According to ML-r2SCAN+rVV10, amorphous Ti65Al30Nb5 oxide (remark: a learned potential made the glass) has a Young's modulus of 133 GPa.